| crystal | symmetry | case | theory | result |
|---|---|---|---|---|
| SrNi2Ge5 | Immm | - | ML-r2SCAN | energy of formation -0.3 eV per atom |
| NiCo4 | I4/m, tetragonal | (001) surface | ML-r2SCAN | work function 4.4 eV |